Machine-learning estimates, not calculations

Formula	Symmetry	System	Functional	Result
ZrO2	P21/c	interstitial Cr diffusion, monoclinic, charge +1	ML-predicted r2SCAN	activation energy for migration 2.63 eV
4H-SiC	-	W in interstitial configuration [+1]	ML-HSE06	long-range migration barrier 2.71 eV